# Output of a DFT surrogate for materials that may not exist (not calculations)

potassium strontium hexanitrocuprate(II) in Fmmm was studied in ML-DFT-r2SCAN, where its hole density-of-states effective mass equals 5.1 m_0.
Within ML-DFT-r2SCAN, BaTiOF4 in Pbcm is found to have a first-order pressure coefficient of the electronic gap of 16 meV/GPa.
ZrRuPt6 in P4/mmm was studied in ML-DFT-r2SCAN, where its density of states at the Fermi energy including spin-orbit interaction equals 0.81 per eV per atom.
Within ML-DFT-r2SCAN, AgGa2Al3 in C2/m is found to have an ε′(633 nm) of -41.3.